Tl(0001) on HfSiO4(100) (zircon structure)
functional: ML-r²SCAN+rVV10
remark: this method failed a lab check
work of separation: 0.47 J/m²

TiN (001) deposited on TiSi-ended Mn5Si3-structured Ti5Si3 (0001)
functional: ML-r²SCAN+rVV10
remark: this method failed a lab check
work of separation: 1.95 J/m²

NiAl (110) deposited on Si-ended X1 oxyorthosilicate-structured La2SiO5 (010)
functional: ML-r²SCAN+rVV10
remark: this method failed a lab check
work of separation: 0.92 J/m²

Al (001) deposited on Zr-ended aluminium diboride-structured ZrB2 (0001)
functional: ML-r²SCAN+rVV10
remark: this method failed a lab check
work of separation: 3.84 J/m²

Ni (111) deposited on C40-structured NbSi2 (0001)
functional: ML-r²SCAN+rVV10
remark: this method failed a lab check
work of separation: 4.77 J/m²

Al(001) on YTaO4(010) (M′-fergusonite structure)
functional: ML-r²SCAN+rVV10
remark: this method failed a lab check
work of separation: 0.62 J/m²

Sb (0001) deposited on ZrO2 (110) (polar orthorhombic hafnia type)
functional: ML-r²SCAN+rVV10
remark: this method failed a lab check
work of separation: 0.52 J/m²

Ir(111) on ReB2(10−10) (rhenium diboride structure)
functional: ML-r²SCAN+rVV10
remark: this method failed a lab check
work of separation: 5.18 J/m²